Output of a DFT surrogate for real and hypothetical materials (not calculations).

Calculations on ScNi$_2$Ga deposited on ZnO(0001) with ML-r2SCAN with HSE06 band edges (remark: this method failed a lab check) yield an E$_c$ − E$_F$ at the interface of -0.81 eV.
Calculations on MgBe2ZnSO3 (Pc) with ML-DFT (r2SCAN) yield a B$_0$ of 144 GPa.
Calculations on hexagonal Y$_3$TlB$_2$ (P6$_3$/mmc, no. 194) with ML-hybrid DFT (HSE06) yield a predicted band gap of 0.00 eV.
With ML-r2SCAN+rVV10 with HSE06 band edges, we obtain for orthorhombic ZrSi$_2$(010) on top of tetragonal ZnAl$_2$Se$_4$(100) (remark: this method failed a lab check) an E$_c$ − E$_F$ at the interface of 1.51 eV.